Surrogate-model predictions

Q: What does ML-predicted r²SCAN+rVV10 give for MgPdF6(01-12) (R-3) covered by PdCoO2(01-15) (R-3m) (remark: this method failed a lab check: work of separation)?
A: The work of interfacial separation is 1.47 J/m2.

Q: What does ML-predicted r²SCAN+rVV10 give for HoS(100) (Fm-3m) covered by Pt(111) (Fm-3m)?
A: The work of interfacial separation is 2.92 J/m2.

Task: estimate the ML-predicted r²SCAN+rVV10 result for SiC(110) (F-43m) covered by ZrSe3(001) (P2_1/m).
Answer: work of interfacial separation 0.45 J/m2

Q: What does ML-predicted r²SCAN+rVV10 give for P6/mmm SrPd5(10-10) on Pnma TiSi(001)?
A: The work of interfacial separation is 3.73 J/m2.

Q: What does ML-predicted r²SCAN+rVV10 give for GaAs(110) (F-43m) covered by Ag2GeS3(100) (Cmc2_1)?
A: The work of interfacial separation is 0.35 J/m2.

Task: estimate the ML-predicted r²SCAN+rVV10 result for a Sb(0001)/MoSi2(001) stack (remark: this method has passed no lab check, and failed one on pairs that react).
Answer: work of separation (WoS) 0.95 J/m2

Q: What does ML-predicted r²SCAN+rVV10 give for CaTiO3(100) (Pnma) covered by Nb5B6(010) (Cmmm) (remark: this method failed a lab check: work of separation)?
A: The work of interfacial separation is 2.71 J/m2.

Task: estimate the ML-predicted r²SCAN+rVV10 result for Pm-3m NdCd(110) on I4/mmm Bi2O2Se(103) (remark: this method failed a lab check: work of separation).
Answer: work of interfacial separation 2.27 J/m2